Surrogate-model predictions

compound & space group & case & method & remark & result \\
\hline
HfZrO4 & Pc, monoclinic & lithium–oxygen defect pair (Li_{i}–O_{Hf}), an ordered alloy & ML-HSE & shallow levels aren't counted & transition level above valence band (-3/-4) 4.96 eV \\
ferroelectric orthorhombic HfO2 & - & cobalt–niobium defect pair (Co_{i}–Nb_{Hf}) & ML-estimated HSE & shallow levels aren't counted & transition level above valence band (+1/0) 4.11 eV \\
zinc-blende ZnS & - & calcium–beryllium defect pair (Ca_{Zn}–Be_{Zn}) & surrogate HSE & shallow levels aren't counted & transition level above valence band (+1/0) 0.16 eV \\
2H-WSe2 & - & tantalum–lanthanum defect pair (Ta_{W}–La_{W}) & surrogate HSE & shallow levels aren't counted & transition level above valence band (-1/-2) 0.89 eV \\
cubic BAs & - & boron–rhenium defect pair (B_{i}–Re_{B}) & ML-estimated HSE & shallow levels aren't counted & transition level above valence band (0/-1) 1.48 eV \\
zinc-blende AlAs & F-43m & Cl on As's site next to Hf on Al's site & estimated HSE & shallow levels aren't counted & transition level above valence band (+1/0) 1.72 eV \\
zincite (ZnO) & - & tellurium–indium defect pair (Te_{O}–In_{Zn}) & ML-predicted HSE & shallow levels aren't counted & transition level above valence band (+2/+1) 0.01 eV \\
wurtzite AlN & P6_3mc, hexagonal & cobalt–phosphorus defect pair (Co_{i}–P_{Al}) & surrogate HSE & shallow levels aren't counted & transition level above valence band (+3/+1) 2.79 eV \\
beta-Ga2O3 & C2/m & Sn on Ga's site next to interstitial Cr & ML-estimated HSE & shallow levels aren't counted & transition level above valence band (+3/+2) 2.38 eV \\
zinc-blende InP & F-43m & Sn on In's site next to interstitial K & surrogate HSE & shallow levels aren't counted & transition level above valence band (+2/0) 1.34 eV \\
4H-SiC & - & copper–magnesium defect pair (Cu_{i}–Mg_{Si}) & ML-predicted HSE & shallow levels aren't counted & transition level above valence band (+1/0) 0.29 eV \\
diamond (C) & - & cobalt–sulfur defect pair (Co_{i}–S_{C}) & estimated HSE & shallow levels aren't counted & transition level above valence band (0/-1) 4.39 eV \\
sinoite (Si2N2O) & - & oxygen–silver defect pair (O_{N}–Ag_{Si}) & ML-HSE & shallow levels aren't counted & transition level above valence band (0/-1) 1.77 eV \\
wurtzite GaN & P63mc & Ba on Ga's site next to Cu on Ga's site & ML-estimated HSE & shallow levels aren't counted & transition level above valence band (0/-1) 1.04 eV \\
beta-Si3N4 & - & sodium–germanium defect pair (Na_{Si}–Ge_{Si}) & ML-estimated HSE & shallow levels aren't counted & transition level above valence band (+1/0) 0.39 eV \\
rutile GeO2 & P4_2/mnm, tetragonal & sulfur–gallium defect pair (S_{O}–Ga_{Ge}) & ML-HSE & shallow levels aren't counted & transition level above valence band (+3/+1) 1.02 eV \\
rutile SnO2 & - & vacancy–silicon defect pair (V_{Sn}–Si_{Sn}) & ML-HSE & shallow levels aren't counted & transition level above valence band (0/-1) 1.96 eV \\
zinc-blende CdTe & F-43m & Fe on Cd's site next to a vacancy of Cd & ML-predicted HSE & shallow levels aren't counted & transition level above valence band (+1/0) 0.12 eV \\
alpha-quartz SiO2 & P3_221, trigonal & zirconium–silver defect pair (Zr_{Si}–Ag_{Si}) & ML-estimated HSE & shallow levels aren't counted & transition level above valence band (-2/-3) 4.44 eV \\
diamond-cubic Ge & Fd-3m & As on Ge's site next to interstitial K & surrogate HSE & shallow levels aren't counted & transition level above valence band (+2/0) 0.56 eV \\
ZnTe & F-43m & Si on Zn's site next to interstitial F & estimated HSE & shallow levels aren't counted & transition level above valence band (+1/-1) 1.55 eV \\
red copper oxide & #224 & complex formed by B incorporated on the Cu sublattice and Na incorporated on the Cu sublattice & ML-estimated HSE & shallow levels aren't counted & transition level above valence band (+1/0) 1.35 eV \\
anatase TiO2 & I4_1/amd, tetragonal & potassium–carbon defect pair (K_{i}–C_{O}) & ML-HSE & shallow levels aren't counted & transition level above valence band (+2/-1) 3.14 eV \\
monoclinic ZrO2 & P2_1/c, monoclinic & nickel–carbon defect pair (Ni_{i}–C_{i}) & ML-estimated HSE & shallow levels aren't counted & transition level above valence band (+2/+1) 2.76 eV \\